Machine-learning estimates, not calculations

Calculations on rock-salt InTe(111)/orthorhombic KAs(010) with surrogate r²SCAN+rVV10 (remark: this method failed a lab check: work of separation) yield a work of separation of 0.43 J/m².

Calculations on tetragonal MoSi2(001)/hexagonal Cd(10-11) with surrogate r²SCAN+rVV10 yield a work of separation of 1.63 J/m².

With surrogate r²SCAN+rVV10, we obtain for tetragonal Ga2AsP(100) [zincblende (110)]/tetragonal Cu2CdGeSe4(001) a work of separation of 0.55 J/m².

With surrogate r²SCAN+rVV10, we obtain for Pm-3m NbIr3(110) on I4mm BaSrTi2O6(110) [perovskite (100)] (remark: this method failed a lab check: work of separation) a work of separation of 2.6 J/m².

Calculations on Fm-3m PbS(100) on P213 ZrOS(100) with surrogate r²SCAN+rVV10 yield a work of separation of 1.13 J/m².

Calculations on body-centered tetragonal In(110)/rhombohedral KLaTe2(0001) with surrogate r²SCAN+rVV10 (remark: this method failed a lab check: work of separation) yield a work of separation of 0.44 J/m².

With surrogate r²SCAN+rVV10, we obtain for P63/mmc Cr2AlC(10-10) on P63/mmc PtSb(10-10) a work of separation of 1.46 J/m².

With surrogate r²SCAN+rVV10, we obtain for I4mm BaSrTi2O6(100) [perovskite (110)] on Pnma LaFeO3(100) a work of separation of 2.86 J/m².